# Surrogate-model predictions for known or invented materials (not calculations)

We ran ML-r²SCAN+rVV10 on amorphous Zr0.66La0.34O0.84N0.66 (remark: a learned potential made the glass) and found that its ρ is 5.75 g/cm³.
When hexagonal SrCuAs(0001) deposited on cubic Cu3VS4(110) is calculated with ML-r²SCAN+rVV10 (remark: this method failed a lab check), the work of separation W_sep is 1.48 J m⁻².
We ran ML-DFT-HSE06 on Fe2GeBi4P2Se7S2 [P-3m1] and found that its predicted band gap is 0.66 eV.
When In2O3(11−20) (corundum type) with a W(110) overlayer is calculated with ML-r²SCAN+rVV10 with HSE06 band edges, the φBn is -0.74 eV.
We ran ML-r²SCAN+rVV10 on rock salt-structured NbN(110) with a Sb(0001) overlayer (remark: this method failed a lab check) and found that its work of separation W_sep is 1.40 J m⁻².
When NaRhF6 [R-3] is calculated with ML-DFT-r2SCAN, the elastic shear modulus is 10.2 GPa.
We ran ML-RPBE on RuCr6Si(111) [Pm-3] and found that its DFT-RPBE adsorption energy E_ads of H is -0.77 eV.
When Ge5Te2S6 [P-31c] is calculated with ML-r²SCAN+D4, the isotopically pure average lattice thermal conductivity at room temperature (r2SCAN, BTE) is 1.57 W/m·K.